# Estimates from a network trained on simulations for materials that may not exist (not calculations)

## BaIrAl₆ in P4/mmm
ML-r2SCAN results
reflectance (dip in reflectance): 44.3 %